Values estimated by a neural network for possibly hypothetical materials:

Within ML-HSE06 + SOC, the GaSb₀.₆₈₇₅As₀.₃₁₂₅/In₀.₂₅Al₀.₆₈₇₅Ga₀.₀₆₂₅As heterojunction on a (001) GaAs substrate (remark: this method failed a lab check) is found to have a hole barrier from the first layer into the second of 1.2 eV.

The (010) surface of Ho2PTe [Pmmn] was studied in an ML model of the study of adsorption in HSE06 (starting from r2SCAN+rVV10's structures), where its adsorption energy of CO by HSE06 equals -0.8 eV.

Within ML-r2SCAN, CrTi₂Se₆(101) surface [C2/m] is found to have a work function of 5.7 eV.

Within ML-r2SCAN+rVV10, NaLiMgS₂ [P3m1] is found to have a hole mass of 1.7 m_e.

Within ML-r2SCAN with hybrid band edges, a film of a-Al₀.₇Hf₀.₃ON₀.₄₃ on 4H-SiC (remark: a learned potential made the glass; this method failed a lab check) is found to have an electron barrier of 0.6 eV.

Within ML-r2SCAN+rVV10, Te-Ga-Si-Ge glass (27 at.% Ga, 9 at.% Si and 7 at.% Ge, balance Te) (remark: a learned potential made the glass) is found to have a density of 5.1 g/cm³.

CsTl₂Mn₃Br₉ [R3̄m] was studied in ML-r2SCAN+U+rVV10, where its mean electron effective mass equals 1.5 electron masses.

NaCaI₃ [R3c] was studied in ML-DD-r2SCANH with spin-orbit coupling, where its estimated band gap equals 6.1 eV.

Within ML-r2SCANh, MgZnSiO₄ [I2₁2₁2₁] (remark: without LO-TO splitting) is found to have a highest zone-center phonon frequency of 936 cm⁻¹.

TiSi₃H [Pm3̄m] was studied in ML-r2SCAN, where its estimated band gap equals 0.0 eV.

Cr on Zr's site in Zr3Sn2Se8 [C2/m] was studied in ML-DD-RSH-CAM (remark: further charges may be stable), where its transition level above valence band (+1/0) equals 0.0 eV.

Si₁₆SeS₃₁ [C2] was studied in ML-HSE06, where its estimated band gap equals 3.5 eV.